# Approximate values from a learned model (not first-principles results)

Q: What does ML-r²SCAN shifted to the HSE06 gap give for CaTi2IrO8 (Cmmm)?
A: The optical birefringence (λ → ∞) is 0.57.